Ba7SeS5 (Cmcm); ML-r2SCAN+rVV10; minimum unscreened plasma frequency: 0.73 eV
V4Mo5 (C2/m); ML-DFT-r2SCAN; minimum unscreened plasma frequency: 5.64 eV